Values estimated by a neural network for materials that may not exist:

We ran ML-r2SCAN+rVV10 with HSE06 band edges on the fcc Pb(110)/monoclinic Ag2ZnSiO4(010) interface (remark: this method failed a lab check) and found that its electron barrier is 0.28 eV.

We ran ML-r2SCAN+rVV10 on Pd(100)/ML SnS and found that its unrelaxed work of separation is 2.48 J/m².

When the point defect Vac_Mn⁰ in Mn2ZnN (C2/m, No. 12) (Mn-rich) is calculated with ML-r²SCAN, the defect formation energy is 1.31 eV.

When the point defect H_i in Cu2MgSnTe4 (I-42m, No. 121) is calculated with an ML model of the study of a defect (r2SCAN+rVV10, against HSE06's band edges) (remark: further charges may be stable), the defect's formation energy in mid-gap, under the growth that favours it is 1.75 eV.

When amorphous niobium lanthanum zirconium oxide (Nb0.57La0.36Zr0.07O2.105) is calculated with ML-r2SCAN+rVV10 (remark: a learned potential made the glass), the density is 5.31 g/cm³.

We ran ML-r2SCAN with HSE06 band edges on LaIr2 in contact with ZnO(0001) (remark: this method failed a lab check) and found that its electron barrier is -0.30 eV.

When TiAl3 in contact with AlGaN2(000-1) is calculated with ML-r2SCAN with HSE06 band edges (remark: this method failed a lab check), the electron barrier is 1.26 eV.

We ran ML-r2SCAN+rVV10 on CaAl2O4 (P2_1/m, No. 11) and found that its energy of formation is -3.40 eV/atom.

We ran ML-r2SCAN+rVV10 on Y(0001)/Sr-terminated SrHfO3(010) (remark: this method failed a lab check) and found that its work of separation is 1.40 J/m².

When the (510) face of RbEuCr2O8 (C2/m, No. 12) (from the bulk band edges) is calculated with ML-r²SCAN, the ionization energy is 7.30 eV.

We ran ML-r2SCAN with HSE06 band edges on ScSn2 on Si(111) (remark: this method failed a lab check) and found that its electron barrier is 0.22 eV.

We ran ML-HSE on the point defect Mg_Lu in LaLuO3 (Pnma, No. 62) (remark: further charges may be stable) and found that its transition level above valence band (+1/0) is 0.50 eV.

We ran ML-r2SCAN with HSE06 band edges on HfOs in contact with SiGe(110) (remark: this method failed a lab check) and found that its electron barrier is 0.52 eV.

We ran ML-r2SCAN with HSE06 band edges on HfSn on diamond(001) (remark: this method failed a lab check) and found that its electron barrier is 3.87 eV.

We ran ML-r²SCAN on ZrFe2Tc2Co (P-1, No. 2) and found that its shear modulus is 65 GPa.

When PbSnO3/NaSbO3, (001) orientation, at the in-plane lattice constant of PbTiO3 is calculated with an ML model of a dielectric-dependent hybrid+SOC (remark: this method failed a lab check), the hole barrier from the first layer into the second is 1.23 eV.

We ran ML-r2SCAN+rVV10 with HSE06 band edges on Pt(111)/Si2N2O(110) and found that its electron barrier is 4.70 eV.

We ran ML-r2SCAN+rVV10 with HSE06 band edges on I-42d CuAlSe2(110) on C2/c BiVO4(110), fit 3 and found that its valence offset (film less substrate) is 2.02 eV.

When Al0.75Ga0.25As0.1875Sb0.8125/In0.75Al0.125Ga0.125As0.875P0.125, (001) orientation, at the in-plane lattice constant of InP is calculated with ML-HSE06+SOC (remark: this method failed a lab check), the hole barrier from the first layer into the second is 0.48 eV.

We ran ML-HSE06+SOC on Ga0.5625In0.4375P/Ga0.6875Al0.3125P, (001) orientation, at the in-plane lattice constant of GaAs (remark: this method failed a lab check) and found that its hole barrier from the first layer into the second is 0.01 eV.

When DySbO4 (P2/c, No. 13) is calculated with ML-HSE, the electronic permittivity is 3.81.

We ran ML-r2SCAN with HSE06 band edges on the point defect Mo_Se in WMo3Se8 (P-6m2, No. 187) (in the growth that favours it most) (remark: further charges may be stable) and found that its formation energy with Fermi level in mid gap is 4.10 eV.

When Ba5Ag5Te2Se3Cl5 (P4/nmm, No. 129) is calculated with ML-HSE, the electronic permittivity is 5.26.

We ran ML-r2SCAN+rVV10 with HSE06 band edges on orthorhombic CaCl2(010) on top of monoclinic ZrS3(001) and found that its valence offset (film less substrate) is -1.82 eV.